formula	method	work per unit area to rigidly separate the interface [J m-2]
ML HfSe2 supported on Tl (10-10)	ML-r2SCAN+rVV10	0.48
ML GaSe supported on Ti2CCl2	ML-r2SCAN+rVV10	0.23
monolayer ZrS3 on NiSi2(111)	ML-r2SCAN+rVV10	0.37
monolayer GaS on Sn(101)	ML-r2SCAN+rVV10	0.27
monolayer GeSe on NiSi2(111)	ML-r2SCAN+rVV10	1.09
ML Sb2Te3 supported on Zn (10-10)	ML-r2SCAN+rVV10	0.45
ML SnSe2 supported on Cu (110)	ML-r2SCAN+rVV10	3.69
ML Bi2Te3 supported on graphite	ML-r2SCAN+rVV10	0.26
ML arsenene supported on Ag (100)	ML-r2SCAN+rVV10	0.82
ML WSSe (S side down) supported on Rh (111)	ML-r2SCAN+rVV10	1.43
ML antimonene supported on Re (10-10)	ML-r2SCAN+rVV10	3.23
ML ZrSe2 supported on Cu (110)	ML-r2SCAN+rVV10	1.13
ML BiOCl supported on AuIn2 (111)	ML-r2SCAN+rVV10	0.27
ML GaS supported on TaN (100)	ML-r2SCAN+rVV10	2.09
ML MoSSe (Se side down) supported on TiSe2	ML-r2SCAN+rVV10	0.28
ML WSe2 supported on Ga (010)	ML-r2SCAN+rVV10	0.42
ML MoS2 supported on Cu3Au (111)	ML-r2SCAN+rVV10	0.84
ML MoSe2 supported on NiTe2	ML-r2SCAN+rVV10	0.30
monolayer SnSe2 on Ru(10-10)	ML-r2SCAN+rVV10	6.08
ML GaS supported on TaSe2	ML-r2SCAN+rVV10	0.25
ML GaSe supported on ZrN (100)	ML-r2SCAN+rVV10	1.21
ML Sb2Te3 supported on Pd (100)	ML-r2SCAN+rVV10	2.36
ML HfS2 supported on NbC (100)	ML-r2SCAN+rVV10	0.94
ML HfS2 supported on PtTe2	ML-r2SCAN+rVV10	0.27
ML α-In2Se3 (octahedral In down) supported on W (100)	ML-r2SCAN+rVV10	5.52
ML GaS supported on Ru (0001)	ML-r2SCAN+rVV10	1.23
ML HfSe2 supported on Ta2Se	ML-r2SCAN+rVV10	0.38
ML WSe2 supported on RhTe2	ML-r2SCAN+rVV10	0.32
ML GaSe supported on PtTe2	ML-r2SCAN+rVV10	0.24
ML InSe supported on Cd (0001)	ML-r2SCAN+rVV10	0.37
ML WSi2N4 supported on Co (0001)	ML-r2SCAN+rVV10	0.47
ML InSe supported on Ru (10-10)	ML-r2SCAN+rVV10	3.72